{"compound": "Cu1 Pt1 Se4", "space_group": "Imma", "method": "ML-r2SCAN+rVV10", "permittivity at 633 nm (ε2)": 17.1}
{"compound": "Al1 Pd14 Sb1", "space_group": "P4/mmm", "method": "ML-r2SCAN meta-GGA", "reflectance (650 nm) [%]": 67.5}